Neural-network predictions

Q: What does ML-DFT-HSE06 give for diphosphorus trisulfide in C2?
A: The electronic permittivity is 5.30.